Machine-learning estimates, not calculations

| Formula | Method | Work of separation [J/m²] |
|---|---|---|
| Ca3WO6 (001) [P2_1/c] grown on PbTiO3 (100) [P4mm] | ML-predicted r²SCAN+rVV10 | 2.9 |